Formula	Space group	System	Theory	Result
Sc4LaRh5	P4/mmm	-	ML-DFT (r2SCAN)	shear modulus 43 GPa
Ga4ZrC4	P-3m1	Ga_i diffusion, path: the easiest	ML-r2SCAN on a learned potential's paths	migration barrier 1.0 eV